Machine-learning estimates, not calculations

When FeSn(0001)/MgTiO3(0001) is calculated with estimated r2SCAN+rVV10 (remark: this method failed a lab check: work of separation), the work of separation is 0.7 J/m².
We ran estimated r2SCAN+rVV10 on Pm-3m TiRu(110) on P63mc CdSe(10-10) (remark: this method failed a lab check: work of separation) and found that its work of separation is 1.87 J/m².
When Nb3Te4(10-10)/HoTl(110) is calculated with estimated r2SCAN+rVV10, the work of separation is 1.67 J/m².
We ran estimated r2SCAN+rVV10 on Fm-3m Ni(111) on F-43m GaSb(110) (remark: this method failed a lab check: work of separation) and found that its work of separation is 2.21 J/m².
We ran estimated r2SCAN+rVV10 on Cr2AlC(0001)/Mo2N(101) and found that its work of separation is 5.27 J/m².
We ran estimated r2SCAN+rVV10 on Cu(111)/K2S(111) (remark: this method failed a lab check: work of separation) and found that its work of separation is 0.41 J/m².
When HgIn(01-12)/OsP2(001) is calculated with estimated r2SCAN+rVV10 (remark: this method failed a lab check: work of separation), the work of separation is 1.83 J/m².
We ran estimated r2SCAN+rVV10 on Fm-3m Al(110) on I-42d ZnGeAs2(110) (remark: this method failed a lab check: work of separation) and found that its work of separation is 1.24 J/m².
When tetragonal MoO2(100)/NbTe4(111) is calculated with estimated r2SCAN+rVV10, the work of separation is 0.55 J/m².
When HfRu(100)/Nd2O3(0001) is calculated with estimated r2SCAN+rVV10 (remark: this method failed a lab check: work of separation), the work of separation is 2.03 J/m².
When the Ce(111)/Si3N4(0001) (β-silicon nitride structure) interface is calculated with estimated r2SCAN+rVV10 (remark: this method failed its lab check), the work of separation is 2.83 J/m².
When Ga4GeO8(001)/Sr3As4(110) is calculated with estimated r2SCAN+rVV10, the work of separation is 1.19 J/m².
We ran estimated r2SCAN+rVV10 on Pt(111)/FeAs2(101) (remark: this method failed a lab check: work of separation) and found that its work of separation is 3.13 J/m².
When MoP(10-11)/Nb2C(201) is calculated with estimated r2SCAN+rVV10, the work of separation is 3.89 J/m².
We ran estimated r2SCAN+rVV10 on Au(110)/Zr3Te(101) and found that its work of separation is 3.12 J/m².
When SrCO3(101)/KF(100) is calculated with estimated r2SCAN+rVV10, the work of separation is 0.52 J/m².
We ran estimated r2SCAN+rVV10 on fcc Co(111)/NdCd(100) and found that its work of separation is 3.32 J/m².
When P3121 GeO2(10-10) on Fd-3m Ge(110) is calculated with estimated r2SCAN+rVV10, the work of separation is 2.22 J/m².
We ran estimated r2SCAN+rVV10 on Im-3m Li(100) on R-3c Al2O3(01-12) (remark: this method failed a lab check: work of separation) and found that its work of separation is 1.31 J/m².
We ran estimated r2SCAN+rVV10 on TaIr3(100)/ZrTe3(10-1) and found that its work of separation is 2.93 J/m².
We ran estimated r2SCAN+rVV10 on Bi2Ir2O7(100)/RhF3(10-14) (remark: this method failed a lab check: work of separation) and found that its work of separation is 1.82 J/m².
We ran estimated r2SCAN+rVV10 on PtCoO2(01-12)/BaBiO3(111) (remark: this method failed a lab check: work of separation) and found that its work of separation is 1.35 J/m².
When Sr(0001)/PbSe(100) is calculated with estimated r2SCAN+rVV10 (remark: this method failed a lab check: work of separation), the work of separation is 1.41 J/m².
We ran estimated r2SCAN+rVV10 on P-3m1 Ti2O(01-11) on Pmmn RuB2(110) and found that its work of separation is 4.06 J/m².